Sr₃Pd in contact with SiO₂ by ML-r²SCAN (remark: a learned potential made the glass) -> rigid work of separation 2.5 J m-2